Q: What does ML-DFT-r2SCAN give for a dilute Ag solute in Co in Fm-3m?
A: The enthalpy of solution from the pure element is 1.72 eV.

Q: What does ML-r2SCAN+rVV10 give for amorphous Ta42Hf27Cu25Al6 oxide (remark: a learned potential made the glass)?
A: The Young's modulus is 107 GPa.

Task: estimate the ML-DFT-r2SCAN result for Al3Zn32Ag2O in P4/mmm.
Answer: plasma frequency ω_p 5.85 eV

Q: What does ML-r2SCAN+U give for triclinic Ir4MgO18Sr6 in No. 1?
A: The formation energy from the elements is -2.04 eV per atom.

Q: What does ML-DFT-r2SCAN give for monoclinic BaSb2V2 in No. 12?
A: The shear modulus is 27.5 GPa.

Q: What does ML-DFT-r2SCAN give for monoclinic ClO4PSr2 in No. 14?
A: The formation energy from the elements is -3.11 eV per atom.

Task: estimate the ML-HSE06 on a learned potential's paths result for calcium vacancy hopping in hexagonal ordered Ca0.875Sr0.125TiO3 in No. 173 (ion charge: 2, path: the easiest).
Answer: migration energy barrier 1.69 eV

Q: What does ML-r2SCAN+rVV10 give for RaSrCa2Te4 in P2/m?
A: The m_h is 0.68 m_0.

Task: estimate the ML-DFT-r2SCAN result for hexagonal MnRuZr in No. 189.
Answer: bulk modulus B 151 GPa

Q: What does ML-DFT-r2SCAN give for the (221) cubic OSe3Zn4 surface in No. 215?
A: The surface energy per unit area is 0.46 J m⁻².

Q: What does ML-DFT-r2SCAN give for HfMn on amorphous HfSiO4 (remark: a learned potential made the glass; this method failed a lab check)?
A: The Φ_m,eff is 3.92 eV.

Q: What does ML-DFT-r2SCAN give for a dilute Hf solute in cubic Pd in No. 225?
A: The enthalpy of solution from the pure element is -3.78 eV.